Approximate values from a learned model for known or invented materials:

film of Hf (0001) on BaO-terminated cubic perovskite-structured BaZrO3 (001)
functional: ML-r²SCAN+rVV10 with HSE06 band edges
n-type barrier height: 0.47 eV

tetragonal ReGd2O5 (I4/m)
functional: ML-r²SCAN
hole effective mass m_p*: 2.87 m_0

Hf2OsZn (Fm-3m), neutral Os vacancy, Os-rich
functional: ML-r²SCAN
formation energy: 2.61 eV

monolayer SnO on Mg(0001)
functional: ML-r²SCAN+rVV10 with HSE06 band edges
remark: this method failed a lab check
n-type barrier height: 1.48 eV